{"compound": "trigonal SrZn2As2(0001)/trigonal TiO2(0001)", "method": "ML-r2SCAN+rVV10 with HSE06 band edges", "valence offset (film less substrate) [eV]": 3.1}
{"compound": "tetragonal BaS3(100)/TiO2(100) (P4_2/mnm)", "method": "ML-r2SCAN+rVV10 with HSE06 band edges", "valence offset (film less substrate) [eV]": 1.9}
{"compound": "orthorhombic LaGaO3(100)/cubic CuCl(100), lattice match 2", "method": "ML-r2SCAN+rVV10 with HSE06 band edges", "valence offset (film less substrate) [eV]": -2.4}
{"compound": "cubic NaBr(110)/tetragonal CuGaSe2(110)", "method": "ML-r2SCAN+rVV10 with HSE06 band edges", "valence offset (film less substrate) [eV]": -2.6}
{"compound": "Fd-3m ZnRh2O4(100) on F-43m GaSb(110)", "method": "ML-r2SCAN+rVV10 with HSE06 band edges", "valence offset (film less substrate) [eV]": -1.3}
{"compound": "orthorhombic Sr2Sn(100)/cubic C(110)", "method": "ML-r2SCAN+rVV10 with HSE06 band edges", "valence offset (film less substrate) [eV]": 1.3}
{"compound": "rhombohedral GeSb2Te4(0001)/monoclinic Ba3P14(10-1)", "method": "ML-r2SCAN+rVV10 with HSE06 band edges", "valence offset (film less substrate) [eV]": 0.9}
{"compound": "rock-salt TmN(100)/cuprite Cu2O(111)", "method": "ML-r2SCAN+rVV10 with HSE06 band edges", "remark": "4f levels left out", "valence offset (film less substrate) [eV]": 0.4}